Estimated by a model fitted to DFT

Compound	Functional	Remark	Result
YH<sub>2</sub>(111)/WN(10-10) interface	surrogate r2SCAN+rVV10	-	work per unit area to separate the interface into two free surfaces 2.31 J m⁻²
I4/mmm Bi2O2Se(101) on Pnma LaAsTe(001)	surrogate r2SCAN+rVV10	-	work per unit area to separate the interface into two free surfaces 0.84 J m⁻²
Ti<sub>5</sub>Si<sub>4</sub>(101)/Y<sub>2</sub>Ge<sub>2</sub>O<sub>7</sub>(001) interface	surrogate r2SCAN+rVV10	this method failed a lab check: work of separation	work per unit area to separate the interface into two free surfaces 1.47 J m⁻²
Sb(0001)/NdSF(001) interface	surrogate r2SCAN+rVV10	this method failed a lab check: work of separation	work per unit area to separate the interface into two free surfaces 0.32 J m⁻²
Cu<sub>3</sub>Au(111)/Li(110) interface	surrogate r2SCAN+rVV10	-	work per unit area to separate the interface into two free surfaces 2.15 J m⁻²
GaPO<sub>4</sub>(01−12) (berlinite structure)–Be(0001) interface	surrogate r2SCAN+rVV10	this method failed a lab check: a work of adhesion's change between two substrates	reversible work per unit area to separate the interface into two free surfaces 1.24 J m⁻²
V<sub>2</sub>AlC(0001)/LaGaO<sub>3</sub>(110) interface	surrogate r2SCAN+rVV10	this method failed a lab check: work of separation	work per unit area to separate the interface into two free surfaces 2.98 J m⁻²
Ga<sub>2</sub>O<sub>3</sub>(0001) (corundum structure)–RuAl(110) interface	surrogate r2SCAN+rVV10	this method failed a lab check: a work of adhesion's change between two substrates	reversible work per unit area to separate the interface into two free surfaces 1.57 J m⁻²
δ-NbN(100)/AuSn(10-11) interface	surrogate r2SCAN+rVV10	-	work per unit area to separate the interface into two free surfaces 1.56 J m⁻²
CuAl<sub>2</sub>(101)/NaCl(100) interface	surrogate r2SCAN+rVV10	this method failed a lab check: work of separation	work per unit area to separate the interface into two free surfaces 0.27 J m⁻²
Yb(100)/Cs<sub>2</sub>ZrCl<sub>6</sub>(100) interface	surrogate r2SCAN+rVV10	this method failed a lab check: work of separation	work per unit area to separate the interface into two free surfaces 0.25 J m⁻²
ThIr<sub>5</sub>(10-10)/CuRhO<sub>2</sub>(11-20) interface	surrogate r2SCAN+rVV10	this method failed a lab check: work of separation	work per unit area to separate the interface into two free surfaces 3.55 J m⁻²
V-terminated V<sub>3</sub>Si(001) (A15 structure)–Ga(010) interface	surrogate r2SCAN+rVV10	this method has passed no lab check, and failed one on pairs that react	reversible work per unit area to separate the interface into two free surfaces 3.54 J m⁻²
NiS(11-20)/hexagonal Co(10-10) interface	surrogate r2SCAN+rVV10	-	work per unit area to separate the interface into two free surfaces 2.86 J m⁻²
CdF<sub>2</sub>(111)/hexagonal ZnS(0001)B interface	surrogate r2SCAN+rVV10	-	work per unit area to separate the interface into two free surfaces 1.08 J m⁻²
R-3m Al4C3(0001) on P63/mmc K3Sb(0001)	surrogate r2SCAN+rVV10	-	work per unit area to separate the interface into two free surfaces 0.45 J m⁻²
CoSn(0001)/PrN(100) interface	surrogate r2SCAN+rVV10	this method failed a lab check: work of separation	work per unit area to separate the interface into two free surfaces 1.96 J m⁻²
CoAl(110) on SnO2-ended BaSnO3(001) (cubic perovskite structure)	surrogate r2SCAN+rVV10	this method failed a lab check: a work of adhesion's change between two substrates	reversible work per unit area to separate the interface into two free surfaces 2.1 J m⁻²
TbMg(100)/MgCu<sub>2</sub>(100) interface	surrogate r2SCAN+rVV10	-	work per unit area to separate the interface into two free surfaces 2.47 J m⁻²
NiS(02-21)/hexagonal NbN(10-10) interface	surrogate r2SCAN+rVV10	-	work per unit area to separate the interface into two free surfaces 0.87 J m⁻²
Ti<sub>2</sub>AlN(0001)/AgLaOS(001) interface	surrogate r2SCAN+rVV10	this method failed a lab check: work of separation	work per unit area to separate the interface into two free surfaces 2.66 J m⁻²
Pm-3m LuMg(110) on C2/c MgGeO3(110)	surrogate r2SCAN+rVV10	this method failed a lab check: work of separation	work per unit area to separate the interface into two free surfaces 2.02 J m⁻²
I4/mcm Pt3Ge(112) on F-43m GaP(110)	surrogate r2SCAN+rVV10	this method failed a lab check: work of separation	work per unit area to separate the interface into two free surfaces 2.25 J m⁻²
Cmcm Nb2B3(111) on Im-3m Nb(111)	surrogate r2SCAN+rVV10	-	work per unit area to separate the interface into two free surfaces 4.19 J m⁻²
Zr<sub>2</sub>Si(001)/SnO<sub>2</sub>(110) interface	surrogate r2SCAN+rVV10	this method failed a lab check: work of separation	work per unit area to separate the interface into two free surfaces 4.92 J m⁻²
MgBe<sub>2</sub>N<sub>2</sub>(0001)/HfO<sub>2</sub>(010) [Pbca] interface	surrogate r2SCAN+rVV10	-	work per unit area to separate the interface into two free surfaces 1.48 J m⁻²
P4/mmm FePt(001) on I4/mcm TiSb2(101)	surrogate r2SCAN+rVV10	-	work per unit area to separate the interface into two free surfaces 3.57 J m⁻²
CuRhO<sub>2</sub>(10-14)/Cu<sub>2</sub>ZnGeSe<sub>4</sub>(101) interface	surrogate r2SCAN+rVV10	-	work per unit area to separate the interface into two free surfaces 1.08 J m⁻²
SrCaSn(001)/trigonal GeO<sub>2</sub>(10-10) interface	surrogate r2SCAN+rVV10	-	work per unit area to separate the interface into two free surfaces 2.55 J m⁻²
YPt<sub>3</sub>(110)/YbSi<sub>2</sub>(11-20) interface	surrogate r2SCAN+rVV10	-	work per unit area to separate the interface into two free surfaces 3.79 J m⁻²
YGe(001)/CoSn(10-10) interface	surrogate r2SCAN+rVV10	-	work per unit area to separate the interface into two free surfaces 2.35 J m⁻²
VP(10-10)/YPt<sub>3</sub>(100) interface	surrogate r2SCAN+rVV10	-	work per unit area to separate the interface into two free surfaces 3.69 J m⁻²